Output of a DFT surrogate for known or invented materials (not first-principles results)

According to ML-r2SCAN with hybrid band edges, a film of Ta₀.₅Tm₀.₅O₁.₇₁N₀.₁₉ on SiGe (remark: a learned potential made the glass; this method failed a lab check; 4f levels left out) has an electron barrier of 1.42 eV.
At the ML-r2SCAN+rVV10 with HSE06 band edges level, single-layer Bi₂Te₃/NiAl(110) (remark: this method failed a lab check) shows an electron barrier of -0.73 eV.
According to an ML model of the study of adsorption in HSE06 (starting from r2SCAN's structures), the (20-1) Cs₄ReO₄ surface in C2/m has an adsorption energy of H by HSE06 of -0.31 eV.
According to ML-DFT (r2SCAN), the (10-17) PuWN₂ surface in R-3m has a surface energy of 1.48 J/m2.
According to ML-DFT (r2SCAN), PdGa5 on InAlAs2(001) has an interface energy of 0.41 J/m².
At the ML-DFT (r2SCAN) level, amorphous Ta57Sb25La18 oxide (remark: a learned potential made the glass) shows a formation energy of -2.83 eV/atom.
According to ML-HSE06+SOC, a Ga₀.₅In₀.₅Sb/InSb₀.₂₅As₀.₇₅ heterostructure grown on InP(001) (remark: this method failed a lab check) has a hole barrier from the first layer into the second of 0.55 eV.
According to an ML model of a dielectric-dependent hybrid+SOC, an AgNbO₃/KNbO₃ heterostructure grown on LaScO₃(001) (remark: this method failed a lab check) has a hole barrier from the first layer into the second of 0.52 eV.